Estimates for ideal, clean interfaces

{"compound": "tetragonal FePt(001) on spinel MgIn2S4(100)", "method": "ML-estimated r2SCAN+rVV10", "remark": "this method failed a lab check: work of separation", "work of separation [J/m²]": 2.07}
{"compound": "cubic KZnF3(100) on cubic CsAu(100)", "method": "ML-estimated r2SCAN+rVV10", "work of separation [J/m²]": 0.82}
{"compound": "hexagonal Zn(0001) on orthorhombic Ag3PS4(100)", "method": "ML-estimated r2SCAN+rVV10", "remark": "this method failed a lab check: work of separation", "work of separation [J/m²]": 0.73}
{"compound": "CsCl-type YbPd(111) on rhombohedral BaSiF6(11-20)", "method": "ML-estimated r2SCAN+rVV10", "remark": "this method failed a lab check: work of separation", "work of separation [J/m²]": 0.7}
{"compound": "cubic Li2Te(111) on rhombohedral CaMgC2O6(10-14)", "method": "ML-estimated r2SCAN+rVV10", "work of separation [J/m²]": 0.69}
{"compound": "rhombohedral Bi(01-12) on palmierite-type Ba3V2O8(0001)", "method": "ML-estimated r2SCAN+rVV10", "remark": "this method failed a lab check: work of separation", "work of separation [J/m²]": 0.28}
{"compound": "fcc Pd(111) on orthorhombic YGe(111)", "method": "ML-estimated r2SCAN+rVV10", "work of separation [J/m²]": 3.53}
{"compound": "fcc Al(110) on cubic HfB12(110)", "method": "ML-estimated r2SCAN+rVV10", "work of separation [J/m²]": 2.91}
{"compound": "monoclinic Ni3Sn4(20-1) on β-Mn-type Mo3Al2C(110)", "method": "ML-estimated r2SCAN+rVV10", "work of separation [J/m²]": 3.01}
{"compound": "orthorhombic Ba2ZnSb2(010) on monoclinic TaON(100)", "method": "ML-estimated r2SCAN+rVV10", "work of separation [J/m²]": 1.02}
{"compound": "hexagonal Ru(0001) on orthorhombic Pd2B(010)", "method": "ML-estimated r2SCAN+rVV10", "work of separation [J/m²]": 3.63}
{"compound": "Im-3m Mo(100) on Fd-3m LiGa(100)", "method": "ML-estimated r2SCAN+rVV10", "work of separation [J/m²]": 3.66}